Crystal  Space group  System  Functional  Remark  Result
orthorhombic dichromium carbide  Pnnm  (101) surface plane  ML-r2SCAN meta-GGA  -  E_vac − EF 4.1 eV
tetragonal CuPd5  P4/mmm  -  ML-r2SCAN meta-GGA  -  bulk modulus 181 GPa
trigonal Mn4Zn2CPt  P-3m1  -  ML-r2SCAN meta-GGA  -  G 63 GPa
PdTeBr bilayer  -  -  ML-r2SCAN+rVV10  this method failed a lab check  interlayer separation energy 0.38 J/m²
hexagonal Hf4In2AlN2  P63/mmc  -  ML-r2SCAN+rVV10  -  bulk modulus 145 GPa
tetragonal La4Zr3SiPd5Pb  I4/mmm  -  ML-r2SCAN meta-GGA  -  predicted bandgap energy 0.0 eV
amorphous As24Ge11S65  -  -  ML-r2SCAN+D3  a learned potential made the glass  energy of formation -0.1 eV/atom
film of Mo5Si3 on AlN (0001)  -  -  ML-r2SCAN with HSE06 band edges  this method failed a lab check  φBn 2.4 eV
film of Ca5Si3 on H-terminated diamond (110)  -  -  ML-r2SCAN meta-GGA  -  γ_int -0.2 J/m²
tetragonal ScHfSn  P4/nmm  -  ML-r2SCAN meta-GGA  -  G 39 GPa
Na(110) on MoN(10−11) (δ-MoN structure)  -  -  ML-r2SCAN+rVV10  this method failed a lab check  work of separation (WoS) 1.4 J/m²
monoclinic MgAl2B28  Cm  -  ML-r2SCAN meta-GGA  -  formation energy per atom -0.1 eV/atom
GaN with an a-As0.6Si0.4O2.3 overlayer  -  -  ML-r2SCAN with hybrid band edges  a learned potential made the glass; this method failed a lab check  conduction band offset (CBO, As0.6Si0.4O2.3 minus GaN) 2.2 eV
film of VRh on Si (111)  -  -  ML-r2SCAN with HSE06 band edges  this method failed a lab check  φBn 0.5 eV
film of monoclinic HfO2 (111) on rhombohedral RbYS2 (0001)  -  -  ML-r2SCAN+rVV10 with HSE06 band edges  -  valence band offset ΔEv (positive if lower in RbYS2) -4.8 eV
Ir(001) on PbWO4(101) (scheelite structure)  -  -  ML-r2SCAN+rVV10 with HSE06 band edges  -  φBn 2.4 eV